Formula	Symmetry	System	Functional	Remark	Result
V3N2H	#166	(0001) surface	ML-PBEsol	-	specific surface energy 1.97 J m-2
amorphous Ta-Se-As (35 at.% Se and 15 at.% As, balance Ta)	-	-	ML-r2SCAN+rVV10	a learned potential made the glass	formation energy E_f -0.51 eV atom⁻¹
a-SiO2/a-HfO2 heterostructure with a ternary oxide interlayer of 50 cation% Ho and 50 cation% Ga	-	-	ML-r2SCAN	a learned potential made the glass; this method failed a lab check; the HfO2 is largely crystalline	gate threshold voltage shift -0.152 V
BaZn(TeO3)2	R-3	-	ML-DD-RSH-CAM with spin-orbit coupling	-	predicted band gap 5.71 eV
2L-SiP	-	-	ML-r2SCAN+rVV10	this method failed a lab check	energy per unit area required to separate the layers 0.255 J m-2
β-(Al0.75Ga0.25)2O3/β-(Al0.625Ga0.375)2O3 interface (substrate: β-Al0.25Ga1.75O3(−201))	-	-	an ML model of a dielectric-dependent hybrid + spin-orbit coupling	this method failed a lab check	barrier height for electrons going from β-Al1.5Ga0.5O3 to β-Al1.25Ga0.75O3 -0.19 eV
Nb2CS2/ML WS2	-	-	ML-r2SCAN+rVV10 with HSE06 band edges	this method failed a lab check	ΦBn 1.76 eV
amorphous niobium hafnium tantalum oxide (Nb0.48Hf0.36Ta0.16O2.32)	-	-	ML-r2SCAN+rVV10	a learned potential made the glass	Young's modulus 92 GPa
Ga4SiO8	#12	substitutional Mn impurity at the Ga site (Mn_{Ga})	ML-r2SCAN with HSE06 band edges	further charges may be stable	trap level Et − Ev (0/+1) 1.95 eV
amorphous Se-Ge-Sb (17 at.% Ge and 14 at.% Sb, balance Se)	-	-	ML-r2SCAN+rVV10	a learned potential made the glass	formation energy E_f -0.16 eV atom⁻¹
CoSc	#123	neutral missing Sc atom (V_{Sc}), scandium chemical potential at its upper limit	ML-r2SCAN	-	defect formation enthalpy ΔHf 3.24 eV
NiGeO3	#161	-	ML-r2SCAN+U	-	formation enthalpy -1.62 eV atom⁻¹
RbTlSnS3	Cmcm	-	ML-r2SCAN	-	ε_inf 5.32
Al	-	P as a dilute alloying solute	ML-r2SCAN	-	ΔH_sol (elemental solute reference) 0.69 eV
amorphous Se-As-S (33 at.% As and 23 at.% S, balance Se)	-	-	ML-r2SCAN+D3	a learned potential made the glass	predicted electronic gap not counting tail states 1.81 eV
ScMn6Ga6	#44	-	ML-r2SCAN	-	K0 82 GPa
amorphous Si83Ge14B3 oxide	-	-	ML-r2SCAN with HSE06's shift	a learned potential made the glass; this method failed a lab check	predicted Tauc-plot optical bandgap 6.42 eV
Rh2N3	I4/mmm	-	ML-r2SCAN	-	predicted band gap 0.00 eV
RuAl (110)–HfSi2 (101) interface	-	-	ML-r2SCAN+rVV10	this method failed a lab check	reversible work per unit area to separate the interface into two free surfaces 3.75 J m-2
La (001)–Hf-terminated HfB2 (0001) interface	-	-	ML-r2SCAN+rVV10	this method failed a lab check	reversible work per unit area to separate the interface into two free surfaces 2.62 J m-2
HgCd3S4	R3m	-	ML-r2SCAN	-	average LTC at 300 K excluding isotope scattering, from r2SCAN Boltzmann transport calculations 2.09 W/(m K)
amorphous Ta-H (26 at.% H, balance Ta, density 2.401 g/cm³)	-	-	ML-r2SCAN+rVV10	a learned potential made the glass	formation energy E_f 0.18 eV atom⁻¹
B8S9Se3	C2/m	-	ML-r2SCAN	-	predicted band gap 1.91 eV
Rb2Ca2USe6	#12	-	ML-HSE06	-	predicted band gap 1.95 eV